TbBi3S6 in P21/m
functional: ML-r²SCAN
electron effective mass m*: 0.7 m0

MgZnGe₂P₄ in I4̄, tetragonal
functional: ML-r²SCAN+rVV10
electron effective mass m*: 0.4 m0

C₂₂H₃₀RhS₄ in P1̄, triclinic
functional: ML-r²SCAN+rVV10
electron effective mass m*: 9 m0

strontium aluminum telluride Sr₅Al₂Te₈ in Cmce, orthorhombic
functional: ML-r²SCAN+rVV10
electron effective mass m*: 0.6 m0